## Co5Ti6 (Immm, No. 71)
ML-DFT (r2SCAN) results
plasmonic FOM (−Re ε/Im ε) at 633 nm: 0.00

## Ti5AlS3 (P6_3/mcm, No. 193)
ML-DFT (r2SCAN) results
plasmonic FOM (−Re ε/Im ε) at 633 nm: 0.16